{"compound": "RbNaInF5", "space_group": "C2/c", "method": "ML-r²SCAN shifted to the HSE06 gap + SOC", "α at 589 nm (direct transitions only) [per μm]": 0}
{"compound": "cubic KLiTl4Cl14", "space_group": "Fm-3m", "method": "ML-r²SCAN+rVV10 shifted to the HSE06 gap", "α at 589 nm (direct transitions only) [per μm]": 0}